Values estimated by a neural network for materials that may not exist

crystal  symmetry  case  functional  change in total cell magnetization due to one vacancy [μ_B]
triclinic PtVS4  P1, No. 1  neutral S monovacancy  ML-r²SCAN  0.183
orthorhombic ScIn4N3O  Cmcm, No. 63  neutral O monovacancy  ML-r²SCAN  0.001
Ag2HfIrO5  P42/mcm  neutral O vacancy  ML-r²SCAN  0.012
PdCu14Si  Amm2  neutral Pd vacancy  ML-r²SCAN  0.001